Machine-learning estimates, not calculations

L21 Co2FeAl(100)/antifluorite Ir2P(100) by estimated r2SCAN+rVV10 => work of separation 6.28 J/m²
orthorhombic V6Si5(011)/cubic Laves phase NdPt2(110) by estimated r2SCAN+rVV10 => work of separation 3.39 J/m²
orthorhombic Ru5Si3(100)/CsCl-type YbPd(111) by estimated r2SCAN+rVV10 => work of separation 3.4 J/m²
CsCl-type TbZn(100)/monoclinic ZnV2O6(001) by estimated r2SCAN+rVV10 (remark: this method failed a lab check: work of separation) => work of separation 3.36 J/m²
Fm-3m Th(100) on P6/mmm ScB2(11-20) by estimated r2SCAN+rVV10 => work of separation 3.36 J/m²
trigonal SiTe2(0001)/cubic SrCl2(111) by estimated r2SCAN+rVV10 (remark: this method failed a lab check: work of separation) => work of separation 0.16 J/m²
orthorhombic V3B4(001)/tetragonal InGaAs2(001) [zincblende (100)] by estimated r2SCAN+rVV10 (remark: this method failed a lab check: work of separation) => work of separation 2.64 J/m²
CaSnO3(001)–CoAl(110) interface by estimated r2SCAN+rVV10 (remark: this method failed a lab check: a work of adhesion's change between two substrates) => work of separation 2.38 J/m²
orthorhombic Pd3S(001)/rhombohedral KPrO2(0001) by estimated r2SCAN+rVV10 (remark: this method failed a lab check: work of separation) => work of separation 0.73 J/m²
hexagonal Hf(10-11)/trigonal ZrS2(0001) by estimated r2SCAN+rVV10 (remark: this method failed a lab check: work of separation) => work of separation 2.29 J/m²
Fm-3m ZrC(100) on I4/mmm Ca4Bi2O(001) by estimated r2SCAN+rVV10 (remark: this method failed a lab check: work of separation) => work of separation 0.89 J/m²
Cmc21 Ge2ON2(110) on Pnma AlO2H(100) by estimated r2SCAN+rVV10 => work of separation 0.77 J/m²
I-42d CuGaS2(110) on Pm-3m KHgF3(110) by estimated r2SCAN+rVV10 => work of separation 1.18 J/m²
cubic ZrB12(100)/cubic Cs2PbCl6(100) by estimated r2SCAN+rVV10 (remark: this method failed a lab check: work of separation) => work of separation 0.55 J/m²
L21 Co2MnSn(111)/monoclinic AlNbO4(001) by estimated r2SCAN+rVV10 (remark: this method failed a lab check: work of separation) => work of separation 1.21 J/m²
B2 HoRh(100)/rhombohedral LiTaO3(11-20) by estimated r2SCAN+rVV10 (remark: this method failed a lab check: work of separation) => work of separation 2.06 J/m²
MoSi2-type TaNi2(112)/chalcopyrite AgAlTe2(110) by estimated r2SCAN+rVV10 (remark: this method failed a lab check: work of separation) => work of separation 2.3 J/m²
P6/mmm YSi2(11-20) on Fm-3m Cu(100) by estimated r2SCAN+rVV10 => work of separation 2.3 J/m²
Fm-3m HfO2(110) on P-3m1 Tm2O2S(0001) by estimated r2SCAN+rVV10 => work of separation 1.89 J/m²
I4/mcm CuAl2(211) on F-43m SiC(110) by estimated r2SCAN+rVV10 (remark: this method failed a lab check: work of separation) => work of separation 2.79 J/m²
P63/mmc Ti2AlN(0001) on C2/c ZrMo2O8(20-1) by estimated r2SCAN+rVV10 (remark: this method failed a lab check: work of separation) => work of separation 4.52 J/m²
orthorhombic Y3Ge4(001)/trigonal Ta2C(10-10) by estimated r2SCAN+rVV10 => work of separation 3.44 J/m²
CsCl-type LiTl(111)/cubic CoSi2(111) by estimated r2SCAN+rVV10 => work of separation 1.78 J/m²
Rh(111) on KMgF3(110) (cubic perovskite structure) by estimated r2SCAN+rVV10 (remark: this method failed a lab check: a work of adhesion's change between two substrates) => work of separation 0.54 J/m²